Estimates for ideal, clean interfaces

cubic NiMnSb(111) grown on orthorhombic Sr2PdO3(001) by ML-predicted r2SCAN+rVV10 (remark: this method failed a lab check: work of separation) => work of separation (WoS) 2.2 J/m2
Fd-3m PrPt2(110) on Pnma Sb2Se3(101) by ML-predicted r2SCAN+rVV10 (remark: this method failed a lab check: work of separation) => work of separation (WoS) 1.6 J/m2
pyrite-type PtAs2(110) grown on tetragonal CdSnAs2(110) by ML-predicted r2SCAN+rVV10 => work of separation (WoS) 1.4 J/m2
tetragonal Sn(101) grown on orthorhombic ThSe2(101) by ML-predicted r2SCAN+rVV10 (remark: this method failed a lab check: work of separation) => work of separation (WoS) 0.4 J/m2
Pbcn V2C(110) on Fm-3m Rb2PbCl6(110) by ML-predicted r2SCAN+rVV10 (remark: this method failed a lab check: work of separation) => work of separation (WoS) 2.3 J/m2
MAX-phase Zr2InN(0001) grown on tetragonal TaTe4(100) by ML-predicted r2SCAN+rVV10 => work of separation (WoS) 2.2 J/m2
cubic ZrRu(110) grown on monoclinic SrAl4O7(001) by ML-predicted r2SCAN+rVV10 (remark: this method failed a lab check: work of separation) => work of separation (WoS) 2.4 J/m2
rhombohedral GeSb2Te4(0001) grown on trigonal Ge2Sb2Te5(0001) by ML-predicted r2SCAN+rVV10 => work of separation (WoS) 0.3 J/m2
cubic Laves phase PrMg2(100) grown on cubic GaSb(100) by ML-predicted r2SCAN+rVV10 (remark: this method failed a lab check: work of separation) => work of separation (WoS) 2.4 J/m2
SiO2(001) [P41212] grown on monoclinic ScNbO4(010) by ML-predicted r2SCAN+rVV10 => work of separation (WoS) 2.7 J/m2
C15 PrPt2(100) grown on trigonal PtSe2(0001) by ML-predicted r2SCAN+rVV10 => work of separation (WoS) 1.5 J/m2
hexagonal YSi2(10-10) grown on rhombohedral Ba3Nb2O8(01-12) by ML-predicted r2SCAN+rVV10 (remark: this method failed a lab check: work of separation) => work of separation (WoS) 0.6 J/m2
cubic ScAuSn(110) grown on cubic K2O(110) by ML-predicted r2SCAN+rVV10 => work of separation (WoS) 2.1 J/m2
Tl(0001)–corundum-structured Ga2O3(0001) interface by ML-predicted r2SCAN+rVV10 (remark: this method failed a lab check: a work of adhesion's change between two substrates) => interfacial cleavage energy 0.8 J/m2
Li(110)–Sr-terminated SrZrO3(101) interface by ML-predicted r2SCAN+rVV10 (remark: this method failed a lab check: a work of adhesion's change between two substrates) => interfacial cleavage energy 0.9 J/m2
cubic SrTl(100) grown on NaCl-type LiH(100) by ML-predicted r2SCAN+rVV10 (remark: this method failed a lab check: work of separation) => work of separation (WoS) 0.5 J/m2